A fitted model's guesses for real and hypothetical materials

## Mg(0001) on top of NaI(100)
ML-r2SCAN+rVV10 with HSE06 band edges results
remark: this method failed a lab check
n-type barrier height: 1.8 eV

## PdTe2(0001) on top of cubic GeTe(100)
ML-r2SCAN+rVV10 with HSE06 band edges results
remark: this method failed a lab check
n-type barrier height: 0.5 eV